These calculated values have been blurred a little, so none is exact

Within approximate HSE06, a vacancy on the hafnium site paired with an extra, interstitial hydrogen atom in HfZrO4 in Pc (an ordered alloy) (remark: v_Hf–H_i(-5) may not be converged; v_Hf can rearrange into a lower defect) is found to have a binding energy (positive if they attract) (v_Hf(-4) + H_i(-1) → v_Hf–H_i(-5)) of 0.04 eV.
A V_Hf vacancy next to a Li interstitial in monoclinic HfO2 was studied in approximate HSE06 (remark: the atom fills the vacancy; v_Hf(-4) may not be converged; some electrons of Li_i(-1) may be the host's own), where its binding energy (positive if they attract) (Fermi level at the conduction band's bottom) equals 3.58 eV.
A nearest-neighbor pair of substitutional Zr on the Al sublattice and Ca at an Al site in wurtzite AlN in P63mc was studied in approximate HSE06, where its complex binding energy for total charge +2 equals -0.15 eV.
Li on Mg's site next to N on O's site in rock-salt MgO was studied in approximate HSE06, where its charge-neutral pair binding energy equals 2.08 eV.
Within approximate HSE06, the first-neighbour pair formed by one C atom in place of a host O atom and C on the O sublattice in monoclinic ZrO2 (remark: a level of C_O–C_O may be missing) is found to have a binding energy (positive if they attract) (C_O(-2) + C_O(+3) → C_O–C_O(+1)) of 5.12 eV.
Within approximate HSE06, a complex of Be substituting for Al and substitutional Si on the Al sublattice in zinc-blende AlAs is found to have a pair binding energy at total charge 0 of 0.56 eV.
A vacancy of Cu next to a vacancy of Cu in Cu2O in Pn-3m was studied in approximate HSE06 (remark: the host may rearrange around v_Cu–v_Cu(-1); the host may rearrange around v_Cu(0)), where its charge-conserving binding energy for v_Cu(-1) + v_Cu(0) → v_Cu–v_Cu(-1) equals 0.24 eV.
Within approximate HSE06, the Ge-on-Si substitution directly beside the Si interstitial in silicon is found to have a charge-neutral pair binding energy of -0.25 eV.
The nearest-neighbour configuration of a vacant Ga site and a single Mn atom replacing Ga in wurtzite GaN was studied in approximate HSE06, where its binding energy when E_F lies at mid-gap equals 0.62 eV.
The Mg_In-P_In pair in zinc-blende InP in F-43m was studied in approximate HSE06, where its binding energy of the complex formed via Mg_In(-1) + P_In(+1) → Mg_In–P_In(0) equals 0.34 eV.
The Be_Ga-Zn_Ga complex in zinc-blende GaAs was studied in approximate HSE06, where its pair binding energy for a Fermi level at mid-gap equals -0.76 eV.
Sc on the Si sublattice immediately neighbouring a single F atom replacing C in 4H-SiC was studied in approximate HSE06, where its fixed-charge binding energy (q = 0) equals 2.2 eV.